Ga2MgIrO6 (space group P21/c) | ML-r2SCAN+U | elastic modulus c12 151 GPa
C6H5Cl2NO (space group P21/c) | ML-r2SCAN+rVV10 | elastic modulus c12 11 GPa
YAgSiS4 (space group P21/m) | ML-r²SCAN | elastic modulus c12 23 GPa
Si11H8O4 (space group I-4) | ML-r2SCAN+rVV10 | elastic modulus c12 15 GPa
La5Y10Ga3Ir6 (space group Fmmm) | ML-r²SCAN | elastic modulus c12 50 GPa
Tl4SiS4 (space group Cc) | ML-r2SCAN+rVV10 | elastic modulus c12 14 GPa
Sc6SiSe3S10 (space group Cmce) | ML-r2SCAN+rVV10 | elastic modulus c12 34 GPa
MnGe (space group P6/mmm) | ML-r²SCAN | elastic modulus c12 62 GPa
ZnMnIn5 (space group P4/mmm) | ML-r²SCAN | elastic modulus c12 35 GPa
Sr10CaLaMn12 (space group Cm) | ML-r²SCAN | elastic modulus c12 11 GPa
YAsN4 (space group P21/c) | ML-r²SCAN | elastic modulus c12 67 GPa
Ca2Cu17 (space group R-3m) | ML-r²SCAN | elastic modulus c12 86 GPa
Na3Fe2ScO9 (space group P-3m1) | ML-r2SCAN+U | elastic modulus c12 86 GPa
Sr2Ir2Pd3Sn (space group Cm) | ML-r²SCAN | elastic modulus c12 68 GPa
Chevrel phase ErMo6S8 | ML-r²SCAN | elastic modulus c12 57 GPa
NaBBr4 (space group P42/nmc) | ML-r²SCAN | elastic modulus c12 10 GPa